Estimates, from a fitted model

# ML-estimated bulk modulus B [GPa]; ML-estimated formation enthalpy [eV/atom]
TaTe | 53, -0.32
PdTe0.69Bi0.31 | 92, -0.40
Li0.63Co0.37O | 109, -1.64
Mn0.92Ni4Sb9.6Ge2.4 | 87, -0.22
Cu0.04Zn0.96O | 140, -1.77
Bi2Co | 78, 0.08
SnHf3 | 117, -0.39
TaAs0.8P0.2 | 200, -0.69
V2Ni3S8 | 41.1, -0.71
Fe0.8Mn0.2 | 140, 0.01
Ni2Rh3 | 234, 0.01
K6BP3 | 18.5, -0.50
Ho3CeSe6 | 69, -2.12
Pb2Ba6CsClBr16 | 20.4, -2.12
NiMo | 243, -0.06
LiPSe2O6 | 37.7, -1.66
Sc1.38Zr0.3F2.62 | 79, -3.45
FeKAs | 35.2, -0.40
FeSeBr | 20.8, -0.55
B2Mo2N | 328, -0.58
Nb3Sn0.864O0.036 | 164, -0.18
Ge2Sb2S5 | 30.5, -0.34
Al4Na6Se9 | 26.9, -1.28
AlTi6GeS4 | 130, -1.26
Te0.97W0.03O2 | 49.9, -1.15
AsTiS4 | 22.8, -0.76
AgTcCs3Br3O13 | 20.1, -0.82
Ba0.15Pd0.85O2 | 122, -0.77
Er3VIr3O13 | 184, -2.34
Gd4Ca3O9 | 116, -3.57
Co6MgAs4 | 154, -0.31
Ba2As3 | 38.3, -1.05